Machine-learning estimates, not calculations

4H-silicon carbide, nearest-neighbor Ni_{i}–P_{C} pair by ML-predicted HSE06 hybrid DFT (remark: shallow levels aren't counted) => (+/2+) charge transition level below the CBM 2.61 eV
alpha-quartz SiO2 [P3221], Cd on Si's site next to a vacancy of Si by ML-predicted HSE06 hybrid DFT (remark: shallow levels aren't counted) => (−/0) charge transition level below the CBM 5.46 eV